{"compound": "Th3Al4Cu2Si6", "space_group": "C2", "method": "ML-r²SCAN", "visible transmittance T_vis at a film thickness of 10 nm [%]": 18.9}
{"compound": "Cs11Y13N2Se3S20", "space_group": "P1, #1", "method": "ML-r²SCAN", "V/N [Å^3/atom]": 29.1}